compound & symmetry & functional & average electron effective mass [m_0] \\
\hline
Na4IrO4 & C2/m & ML-r²SCAN & 16.4 \\
Am$_2$Ge$_3$O$_9$ & P6$_3$/m & ML-r²SCAN & 11.7 \\
Ge$_2$BiAtO$_5$ & P$\bar{3}$m1 & ML-r²SCAN+rVV10, without spin-orbit coupling, over all directions & 0.35 \\
KBiP2S7 & P21/c & ML-r²SCAN+rVV10 & 2.03 \\
PbRb$_2$Cl$_4$ & Pbam & ML-r²SCAN+rVV10 & 0.90 \\
NiMo$_3$AlS$_8$ & R3m & ML-r²SCAN & 5.4 \\
BiAgO$_2$ & I$\bar{4}$2d & ML-r²SCAN & 0.90 \\
AgLi$_4$Br$_5$ & P3m1 & ML-r²SCAN+rVV10 & 0.47 \\
Na$_3$GaLi$_2$P$_2$O$_9$ & C2/m & ML-r²SCAN & 0.55 \\
Ni(H$_2$PO$_2$)$_2$·6H$_2$O & C2/c & ML-r²SCAN+rVV10 & 34 \\
C$_7$H$_{13}$NO$_2$Se$_2$ & P2$_1$ & ML-r²SCAN+rVV10 & 4.1 \\
ThAgKS$_3$ & Cmcm & ML-r²SCAN+rVV10 & 1.31 \\
Hg$_2$Mg$_4$Te$_3$S$_3$ & P$\bar{1}$ & ML-r²SCAN+rVV10, without spin-orbit coupling, over all directions & 0.216 \\
NaRbSO$_4$ & Pnma & ML-r²SCAN & 0.51 \\
IrRhBi$_2$Se$_2$ & P2$_1$ & ML-r²SCAN+rVV10 & 0.67 \\
CaSeO4 & Pnma & ML-r²SCAN & 0.61 \\
CsCuPSe3 & P21/c & ML-r²SCAN+rVV10 & 0.79 \\
BeNa$_2$F$_6$ & P$\bar{3}$m1 & ML-r²SCAN & 5.8 \\
CsBe4As3 & P4/mmm & ML-r²SCAN+rVV10 & 0.38 \\
TaTiLuO$_6$ & P2$_1$/c & ML-r²SCAN & 6.1 \\
TlHfLiI$_3$Cl$_3$ & P$\bar{3}$1c & ML-r²SCAN+rVV10 & 2.14 \\
Fr$_2$OHBr & P2$_1$/m & ML-r²SCAN+rVV10 & 0.33 \\
CaZrGe2O7 & C2 & ML-r²SCAN & 0.50 \\
NbLi$_2$I$_4$Cl$_2$ & C2/m & ML-r²SCAN+rVV10 & 3.4 \\
Mo$_2$NaRb$_3$O$_8$ & P$\bar{3}$m1 & ML-r²SCAN & 6.1 \\
Zr$_2$ThN$_4$ & Fd$\bar{3}$m & ML-r²SCAN & 0.41 \\
YSrSi$_4$N$_7$ & P6$_3$mc & ML-r²SCAN & 0.48 \\
GeO & P212121 & ML-r²SCAN & 0.59 \\
GaLiICl$_3$ & P1 & ML-r²SCAN+rVV10 & 0.88 \\
C$_{11}$H$_{15}$CuN$_3$O$_5$ & P$\bar{1}$ & ML-r²SCAN+rVV10 & 24.4 \\
InPtVO$_4$ & Imma & ML-r²SCAN & 2.26 \\
Sr3Th2ZrN6 & C2/m & ML-r²SCAN & 0.36 \\